## cobalt-barium-phosphorus glass (37 at.% Co, 19 at.% Ba and 44 at.% P)
ML-DFT-r2SCAN results
remark: a learned potential made the glass
ρ: 5.31 g/cm3

## amorphous Se55As45
ML-r2SCAN+rVV10 results
remark: a learned potential made the glass
ρ: 4.43 g/cm3

## barium-antimony-tellurium-selenium glass (6 at.% Ba, 3 at.% Sb, 84 at.% Te and 7 at.% Se)
ML-r2SCAN+rVV10 results
remark: a learned potential made the glass
ρ: 5.69 g/cm3

## amorphous Ba88Hf12 oxide
ML-r2SCAN+rVV10 results
remark: a learned potential made the glass
ρ: 5.83 g/cm3

## Al-Zr-Si-Ti-O glass (cation ratio Al:Zr:Si:Ti = 46:25:23:6)
ML-r2SCAN+rVV10 results
remark: a learned potential made the glass
ρ: 3.61 g/cm3

## Al-doped ZrO₂ glass (8 cation % Al)
ML-r2SCAN+rVV10 results
remark: a learned potential made the glass
ρ: 5.38 g/cm3

## amorphous Si53Al31Hf16 oxide
ML-r2SCAN+rVV10 results
remark: a learned potential made the glass
ρ: 3.56 g/cm3

## germanium-antimony-selenium-sulfur glass (37 at.% Ge, 12 at.% Sb, 29 at.% Se and 22 at.% S)
ML-r2SCAN+rVV10 results
remark: a learned potential made the glass
ρ: 4.43 g/cm3

## glassy calcium-lanthanum-zirconium (58 at.% Ca, 27 at.% La and 15 at.% Zr)
ML-DFT-r2SCAN results
remark: a learned potential made the glass
ρ: 3.15 g/cm3

## Ca-Al-O glass (cation ratio Ca:Al = 53:47)
ML-r2SCAN+rVV10 results
remark: a learned potential made the glass
ρ: 2.95 g/cm3

## amorphous Sb76Mg13W11 oxide
ML-r2SCAN+rVV10 results
remark: a learned potential made the glass
ρ: 5.73 g/cm3

## molybdenum-cobalt-tungsten-boron glass (42 at.% Mo, 10 at.% Co, 5 at.% W and 43 at.% B)
ML-DFT-r2SCAN results
remark: a learned potential made the glass
ρ: 9.08 g/cm3

## amorphous N71Al29 oxide
ML-r2SCAN+rVV10 results
remark: a learned potential made the glass
ρ: 3.17 g/cm3

## Ta/Ge-doped SiO₂ glass (8 cation % Ta and 8 cation % Ge)
ML-r2SCAN+rVV10 results
remark: a learned potential made the glass
ρ: 2.74 g/cm3

## Si₃₄.₇Sr₆.₆O₂₄.₁N₃₄.₆ glass
ML-r2SCAN+rVV10 results
remark: a learned potential made the glass
ρ: 3.12 g/cm3

## glassy nickel-zirconium-niobium (48 at.% Ni, 28 at.% Zr and 24 at.% Nb)
ML-DFT-r2SCAN results
remark: a learned potential made the glass
ρ: 8.03 g/cm3

## Y₁₅Si₁₃.₃Al₁₂.₁O₄₄.₁N₁₅.₅ glass
ML-r2SCAN+rVV10 results
remark: a learned potential made the glass
ρ: 3.86 g/cm3

## amorphous Zn76Zr12Bi12 oxide
ML-r2SCAN+rVV10 results
remark: a learned potential made the glass
ρ: 6.14 g/cm3

## Al₃₃.₈Zr₄.₇B₄.₃O₃₈.₃N₁₈.₉ glass
ML-r2SCAN+rVV10 results
remark: a learned potential made the glass
ρ: 3.37 g/cm3

## Ge/Zr/Zn-doped SnO₂ glass (9 cation % Ge, 9 cation % Zr and 6 cation % Zn)
ML-r2SCAN+rVV10 results
remark: a learned potential made the glass
ρ: 6.25 g/cm3

## Zn-Ge-La-O glass (cation ratio Zn:Ge:La = 66:28:6)
ML-r2SCAN+rVV10 results
remark: a learned potential made the glass
ρ: 5.28 g/cm3

## amorphous Hf57Al34Sb9 oxynitride with 11% N
ML-r2SCAN+rVV10 results
remark: a learned potential made the glass
ρ: 7.56 g/cm3

## Ti-Nb-Ba-O glass (cation ratio Ti:Nb:Ba = 37:36:27)
ML-r2SCAN+rVV10 results
remark: a learned potential made the glass
ρ: 4.62 g/cm3

## glassy lanthanum-cobalt-tungsten-phosphorus (67 at.% La, 17 at.% Co, 4 at.% W and 12 at.% P)
ML-DFT-r2SCAN results
remark: a learned potential made the glass
ρ: 6.60 g/cm3

## amorphous Bi59W41 oxynitride with 46% N
ML-r2SCAN+rVV10 results
remark: a learned potential made the glass
ρ: 8.02 g/cm3

## glassy cobalt-iron-tantalum-boron (59 at.% Co, 20 at.% Fe, 5 at.% Ta and 16 at.% B)
ML-DFT-r2SCAN results
remark: a learned potential made the glass
ρ: 8.96 g/cm3

## germanium-antimony-sulfur glass (32 at.% Ge, 20 at.% Sb and 48 at.% S)
ML-r2SCAN+rVV10 results
remark: a learned potential made the glass
ρ: 4.00 g/cm3

## Sn-In-Ge-O glass (cation ratio Sn:In:Ge = 44:38:18)
ML-r2SCAN+rVV10 results
remark: a learned potential made the glass
ρ: 6.35 g/cm3

## amorphous Fe59Ga10B22Mo9
ML-DFT-r2SCAN results
remark: a learned potential made the glass
ρ: 7.64 g/cm3

## Hf-Al-Si-O glass (cation ratio Hf:Al:Si = 38:35:27)
ML-r2SCAN+rVV10 results
remark: a learned potential made the glass
ρ: 5.51 g/cm3

## glassy iron-sodium-phosphorus (64 at.% Fe, 27 at.% Na and 9 at.% P)
ML-DFT-r2SCAN results
remark: a learned potential made the glass
ρ: 4.89 g/cm3

## glassy iron-copper-boron (62 at.% Fe, 12 at.% Cu and 26 at.% B)
ML-DFT-r2SCAN results
remark: a learned potential made the glass
ρ: 7.37 g/cm3